Q: What does ML-r²SCAN give for ordered YGa2.5Al0.5 (space group I4/mmm)?
A: The modulus of rigidity (G) is 49.0 GPa.

Task: estimate the ML-HSE result for Sr7CdW8S4O28 (space group P21).
Answer: estimated VBM–CBM gap 3.64 eV